Estimated by a model fitted to DFT

We ran estimated r2SCAN+rVV10 on hexagonal Sc₅Ge₃(101̄0) grown on cubic ZnAl₂O₄(110) (remark: this method failed a lab check: work of separation) and found that its work of separation is 2.46 J m-2.

When the TiSi(110)–Ru(0001) interface is calculated with estimated r2SCAN+rVV10 (remark: this method has passed no lab check, and failed one on pairs that react), the work of separation is 4.26 J m-2.

When cubic CsH(100) grown on trigonal ZrS₂(0001) is calculated with estimated r2SCAN+rVV10, the work of separation is 0.36 J m-2.

When bcc Ta(110) grown on trigonal MgI₂(0001) is calculated with estimated r2SCAN+rVV10 (remark: this method failed a lab check: work of separation), the work of separation is 0.29 J m-2.

When orthorhombic PdP₂O₆(010) grown on monoclinic NdSe₂(100) is calculated with estimated r2SCAN+rVV10, the work of separation is 0.71 J m-2.

We ran estimated r2SCAN+rVV10 on cubic YPt₃(100) grown on hexagonal C(0001) and found that its work of separation is 0.67 J m-2.

We ran estimated r2SCAN+rVV10 on perovskite GdGaO₃(100) grown on orthorhombic Rh₂S₃(001) and found that its work of separation is 0.96 J m-2.

We ran estimated r2SCAN+rVV10 on the HfC(001)–Pd(111) interface (remark: this method has passed no lab check, and failed one on pairs that react) and found that its work of separation is 3.19 J m-2.

We ran estimated r2SCAN+rVV10 on Pnma SrRuO3(100) on Pm-3m NdCd(100) and found that its work of separation is 3.68 J m-2.

When antifluorite Ir₂P(111) grown on hexagonal TaSi₂(101̄1) is calculated with estimated r2SCAN+rVV10, the work of separation is 3.83 J m-2.

We ran estimated r2SCAN+rVV10 on tetragonal TiAl₃(001) grown on tetragonal Ta₂B(101) and found that its work of separation is 4.18 J m-2.

We ran estimated r2SCAN+rVV10 on cubic NiAl(111) grown on tetragonal VNi₃(101) and found that its work of separation is 4.66 J m-2.

When L12 VRh₃(111) grown on cubic GaP(110) is calculated with estimated r2SCAN+rVV10 (remark: this method failed a lab check: work of separation), the work of separation is 2.94 J m-2.

When cubic AlP(110) grown on trigonal CaI₂(0001) is calculated with estimated r2SCAN+rVV10, the work of separation is 0.19 J m-2.

When Im-3m Fe(110) on P63/mmc TiSe(10-10) is calculated with estimated r2SCAN+rVV10, the work of separation is 2.84 J m-2.

We ran estimated r2SCAN+rVV10 on orthorhombic YGe(111) grown on tetragonal ScVO₄(101) (remark: this method failed a lab check: work of separation) and found that its work of separation is 1.87 J m-2.

When tetragonal Mo₅Si₃(110) grown on tetragonal FePt(101) is calculated with estimated r2SCAN+rVV10, the work of separation is 4.24 J m-2.

We ran estimated r2SCAN+rVV10 on cubic Laves phase PrPt₂(111) grown on tetragonal TiAlN₂(001) [rock salt (100)] and found that its work of separation is 2.22 J m-2.

When C49 ZrSi₂(021) grown on fcc Co(100) is calculated with estimated r2SCAN+rVV10, the work of separation is 3.92 J m-2.

We ran estimated r2SCAN+rVV10 on rhombohedral NdAlO₃(101̄4) grown on orthorhombic Rh₂O₃(010) and found that its work of separation is 2.61 J m-2.

We ran estimated r2SCAN+rVV10 on spinel ZnAl₂S₄(111) grown on hexagonal CaAgP(101̄0) and found that its work of separation is 1.57 J m-2.

When orthorhombic NbB(010) grown on orthorhombic CaBr₂(110) is calculated with estimated r2SCAN+rVV10 (remark: this method failed a lab check: work of separation), the work of separation is 0.7 J m-2.

We ran estimated r2SCAN+rVV10 on the Bi₂O₃(010)–Pb(001) interface (remark: this method failed a lab check: a work of adhesion's change between two substrates) and found that its work of separation is 0.41 J m-2.

We ran estimated r2SCAN+rVV10 on cubic TiC(100) grown on α-V₃S(110) and found that its work of separation is 4.19 J m-2.

When rock-salt TbTe(100) grown on tetragonal Zr₂Si(101) is calculated with estimated r2SCAN+rVV10, the work of separation is 1.61 J m-2.

When I-4 Cu2ZnSnS4(100) on Fm-3m PbTe(100) is calculated with estimated r2SCAN+rVV10, the work of separation is 0.42 J m-2.

We ran estimated r2SCAN+rVV10 on P63/mmc AlTi4N3(0001) on P63/mmc NiAs(10-11) and found that its work of separation is 4.49 J m-2.

We ran estimated r2SCAN+rVV10 on Fm-3m TiN(100) on P63/mmc Dy(10-11) and found that its work of separation is 2.26 J m-2.

We ran estimated r2SCAN+rVV10 on hexagonal NbB₂(101̄1) grown on hexagonal Co(101̄1) and found that its work of separation is 3.88 J m-2.

We ran estimated r2SCAN+rVV10 on Pd(111) on TiO2(110) (brookite structure) (remark: this method failed a lab check: a work of adhesion's change between two substrates) and found that its work of separation is 1.02 J m-2.

We ran estimated r2SCAN+rVV10 on Re(0001) on TaN(10−10) (tungsten carbide structure) (remark: this method has passed no lab check, and failed one on pairs that react) and found that its work of separation is 3.15 J m-2.

When Pm-3m HfRu(111) on I4/mmm BaO2(001) is calculated with estimated r2SCAN+rVV10 (remark: this method failed a lab check: work of separation), the work of separation is 3.99 J m-2.